# Surrogate-model predictions for possibly hypothetical materials (not first-principles results)

At the ML-r2SCAN meta-GGA level, Ti5SeSb3 in I4_1md, no. 109 shows a reflectivity at the dip wavelength of 37.7 %.

At the ML-r2SCAN + SOC level, C11H8IN3S in P-1, no. 2 shows a spin splitting ΔEVB of 0.00 meV.